ML estimates:

We ran ML-r²SCAN+rVV10 on amorphous Al65Zr15Hf12La8 oxide (remark: a learned potential made the glass) and found that its density (d) is 4.81 g/cc.

We ran ML-r²SCAN+rVV10 on amorphous Ge₀.₃₂Sb₀.₂₂Se₀.₄₆ (remark: a learned potential made the glass) and found that its density (d) is 5.06 g/cc.

When amorphous Si89Ca11 oxynitride with 11% N is calculated with ML-r²SCAN+rVV10 (remark: a learned potential made the glass), the density (d) is 2.45 g/cc.

We ran ML-r²SCAN+rVV10 on amorphous Si₀.₅₇Al₀.₂La₀.₁₄Nb₀.₀₉O₁.₈₇₅ (remark: a learned potential made the glass) and found that its density (d) is 3.26 g/cc.

We ran ML-DFT-r2SCAN on amorphous Fe₀.₇₆B₀.₁₁P₀.₁₃ (remark: a learned potential made the glass) and found that its density (d) is 7.11 g/cc.

We ran ML-r²SCAN+rVV10 on amorphous Zr₀.₅₇Ta₀.₂₄Nb₀.₁₉O₂.₂₁₅ (remark: a learned potential made the glass) and found that its density (d) is 5.97 g/cc.

When amorphous Y₀.₅₅Si₀.₃₅Zr₀.₁O₁.₇₂₅ is calculated with ML-r²SCAN+rVV10 (remark: a learned potential made the glass), the density (d) is 4.37 g/cc.

When amorphous Ti₀.₇₃Ca₀.₂₇ is calculated with ML-DFT-r2SCAN (remark: a learned potential made the glass), the density (d) is 3.20 g/cc.

We ran ML-r²SCAN+rVV10 on amorphous Sr49Se41Ge10 oxide (remark: a learned potential made the glass) and found that its density (d) is 4.45 g/cc.

When amorphous Ta₀.₈₁Zr₀.₁₉O₂.₄₀₅ is calculated with ML-r²SCAN+rVV10 (remark: a learned potential made the glass), the density (d) is 7.25 g/cc.

We ran ML-r²SCAN+rVV10 on amorphous Al₀.₄₂Hf₀.₂₄Zr₀.₂La₀.₁₄O₁.₇₂ (remark: a learned potential made the glass) and found that its density (d) is 5.87 g/cc.

We ran ML-DFT-r2SCAN on amorphous Fe₀.₃₇Co₀.₂₇Ag₀.₂₅Si₀.₁₁ (remark: a learned potential made the glass) and found that its density (d) is 8.26 g/cc.

We ran ML-r²SCAN+rVV10 on amorphous Y₀.₇₅Ge₀.₁₅Si₀.₁O₁.₆₂₅ (remark: a learned potential made the glass) and found that its density (d) is 4.89 g/cc.

When amorphous Fe₀.₅₈W₀.₁Si₀.₀₉P₀.₂₃ is calculated with ML-DFT-r2SCAN (remark: a learned potential made the glass), the density (d) is 8.18 g/cc.

When amorphous Co₀.₅₈Fe₀.₁₈Ta₀.₁₆Cu₀.₀₈ is calculated with ML-DFT-r2SCAN (remark: a learned potential made the glass), the density (d) is 10.64 g/cc.

When amorphous Te62Sn38 oxide is calculated with ML-r²SCAN+rVV10 (remark: a learned potential made the glass), the density (d) is 5.76 g/cc.

When amorphous ZnBOxNy (Zn:B = 85:15, O:N = 23:77) is calculated with ML-r²SCAN+rVV10 (remark: a learned potential made the glass), the density (d) is 5.02 g/cc.

When amorphous Ga₀.₅₄Zn₀.₃In₀.₁₆O₁.₃₅ is calculated with ML-r²SCAN+rVV10 (remark: a learned potential made the glass), the density (d) is 5.60 g/cc.

When amorphous Ta38Y27Zr26Mg9 oxide is calculated with ML-r²SCAN+rVV10 (remark: a learned potential made the glass), the density (d) is 6.51 g/cc.

When amorphous In47Ga33Sn20 oxide is calculated with ML-r²SCAN+rVV10 (remark: a learned potential made the glass), the density (d) is 6.37 g/cc.

We ran ML-r²SCAN+rVV10 on amorphous Sn₀.₅₆Si₀.₂₅Ga₀.₁₉O₁.₉₀₅ (remark: a learned potential made the glass) and found that its density (d) is 5.23 g/cc.

When amorphous LaScTiOxNy (La:Sc:Ti = 51:33:16, O:N = 50:50) is calculated with ML-r²SCAN+rVV10 (remark: a learned potential made the glass), the density (d) is 5.30 g/cc.

When amorphous Ge₀.₄₂Si₀.₂₄Te₀.₃₄ is calculated with ML-r²SCAN+rVV10 (remark: a learned potential made the glass), the density (d) is 4.81 g/cc.

We ran ML-r²SCAN+rVV10 on amorphous Cu53K18B15Ca14 oxide (remark: a learned potential made the glass) and found that its density (d) is 3.87 g/cc.